Surrogate-model predictions

Crystal  Theory  Remark  Result
Fd-3m LaNi2(110) on P63/mmc Ti2AlC(0001)  surrogate r2SCAN+rVV10  -  separation work 3.59 J m⁻²
cubic DyH2(110)/orthorhombic VB(010)  surrogate r2SCAN+rVV10  -  separation work 2.73 J m⁻²
cubic VIr3(110)/cubic SrHg(110)  surrogate r2SCAN+rVV10  -  separation work 3.15 J m⁻²
tetragonal RbAlF4(001)/cubic Ca2Ta2O7(100)  surrogate r2SCAN+rVV10  -  separation work 0.26 J m⁻²
cubic VRh3(110)/cubic Ag(100)  surrogate r2SCAN+rVV10  -  separation work 2.94 J m⁻²
Sr-terminated SrHfO3(010)/Pb(111) interface  surrogate r2SCAN+rVV10  this method failed a lab check: a work of adhesion's change between two substrates  ideal work of separation (W_sep) 0.57 J m⁻²
cubic SrHg(100)/cubic TmAu(110)  surrogate r2SCAN+rVV10  -  separation work 1.66 J m⁻²
cubic MgPd(110)/hexagonal Mg(0001)  surrogate r2SCAN+rVV10  -  separation work 1.86 J m⁻²
cubic ScAl3(110)/orthorhombic PdSi(101)  surrogate r2SCAN+rVV10  -  separation work 2.74 J m⁻²
Y2Si2O7(110)/CoAl(110) interface  surrogate r2SCAN+rVV10  this method failed a lab check: a work of adhesion's change between two substrates  ideal work of separation (W_sep) 1.03 J m⁻²
cubic CoSi2(111)/cubic ThRh3(111)  surrogate r2SCAN+rVV10  -  separation work 3.73 J m⁻²
Pm-3n W(110) on P6/mmm YSi2(11-20)  surrogate r2SCAN+rVV10  -  separation work 3.73 J m⁻²